Machine-learning estimates, not calculations

Si2N2O (Cmc21), migration of interstitial cadmium, orthorhombic, charge +2; ML-predicted HSE06; migration barrier: 0.79 eV
HfZrO4 (Pc), Ag on Zr's site next to Ca on Hf's site, an ordered alloy; ML-estimated HSE06; stabilization energy of the pair in Ag_Zr(0) + Ca_Hf(0) → Ag_Zr–Ca_Hf(0): 0.95 eV
zircon-type ZrSiO4, vanadium interstitial migration, q = +3; ML-estimated DFT-r2SCAN; migration barrier: 0.64 eV
polar orthorhombic HfO2, nearest-neighbour configuration of a single C atom replacing O and a single As atom replacing Hf; estimated HSE06 (remark: shallow levels aren't counted); +7/+5 transition level relative to the CBM (downward): 4.82 eV
zinc-blende GaAs, Al_Ga substitution next to zinc at a gallium site; surrogate HSE06; fixed-charge binding energy for Al_Ga(0) + Zn_Ga(-1) → Al_Ga–Zn_Ga(-1): 0 eV
wurtzite AlN, 1NN complex of Hf substituting for Al with Ga occupying one N site; surrogate HSE06 (remark: shallow levels aren't counted); position of the +3/+2 level above the VBM: 0.97 eV
germanium, nearest-neighbor pair of a N_i interstitial and a Ga_Ge substitution; ML-predicted HSE06; complex binding energy with E_F at the valence band's top: 0.75 eV
TaC, vacancy-assisted P on C sites (with V_C), rock-salt; ML-estimated r2SCAN; migration barrier: 3.76 eV